Approximate values: calculated results with some random noise added.

Here the E_b (isolated defects minus complex) for neutral defects for substitutional Ca on the Y site next to an O vacancy in cubic O3Y2 (#206) is given by approximate HSE06 as 3.8 eV.
The predicted E_seg per defect for a Σ3(110) twist grain boundary in Mo with O substituted at the loose site, using approximate r2SCAN, is about -0.9 eV.
For a system consisting of molybdenum containing dissolved copper at 400 kelvin, the approximate r2SCAN most negative segregation energy is about -1.63 eV.
The approximate HSE06 + SOC result for the electron barrier from AlN into In0.25Al0.625Ga0.125N of the aluminum nitride/In0.25Al0.625Ga0.125N heterojunction, strained to GaN (0001) is -1.29 eV.
Modelling Fm-3m yttrium nitride (100) on top of I4/mmm Ca4Bi2O(001) with approximate r²SCAN+rVV10 with HSE06 band edges, one finds that the hole barrier from YN into Ca4Bi2O is about -0.98 eV.
For substitutional N on the O site next to substitutional N on the O site in cuprite Cu2O, the E_b (isolated defects minus complex) for neutral defects expected from approximate HSE06 is about -0.32 eV.
Approximate r2SCAN unrelaxed work of separation for the a-SiO2–Cr3Ir interface (remark: a learned potential made the glass): about 1.0 J m⁻².
For tantalum containing dissolved iridium at 550 kelvin, approximate r2SCAN gives the most negative segregation energy as about -0.27 eV.
Approximate r2SCAN | Ru migration by the vacancy mechanism in Ir (Fm-3m, fcc, on Ir's site, paired with a vacancy of Ir) | E_m (3D) | 3.14 eV
For N in an interstitial position next to N in an interstitial position in diamond cubic Si, the E_b (isolated defects minus complex) for (N_{i}-N_{i})^× from N_{i}^× + N_{i}^× expected from approximate r2SCAN is 4.35 eV.
Approximate PBE0 puts the ε(+1/-1) − E_v for substitutional N on the O site next to an O vacancy in β-Ga2O3 at about 3.50 eV.
Turning to the Ir Σ13(134) GB with interstitial C (site 3), substitutional F (expanded site) and substitutional N (compressed site), the approximate r²SCAN+rVV10 (Ansatz, on a learned potential's structure, grain ang: 10, mesh ang: 24) E_seg per defect amounts to about -1.2 eV.
Going by approximate r²SCAN+rVV10 with HSE06 band edges, the E_c − E_F at the interface for P21/c MoO2(010) on Pnma SnSe(100) (remark: this method failed a lab check: a barrier's change between two metals on one substrate) should be 1.07 eV.
